Estimates, from a fitted model

For each compound: ML-estimated heat of formation [eV/atom]; ML-estimated highest zone-centre phonon frequency [cm⁻¹]; ML-estimated volume per atom [Å^3]; ML-estimated bulk modulus [GPa]
Na₆La₂W₃N₁₀: -0.80 927 15.7 70
P6₃mc Co₀.₆Cu₀.₄O: -1.09 657 10.2 160
CrRu9O25: -1.09 856 11.7 130
Ge₂Hg₆O₇: -1.00 718 17.1 58
Mo3Zn2: -0.04 318 14.9 190
Te2TiGa: -0.67 254 24 42
Ca₁₁P₆O₂₆: -3.26 1119 12.8 90
TiPt₀.₀₄₇₅C₀.₉₀₂₅: -0.95 692 10.7 240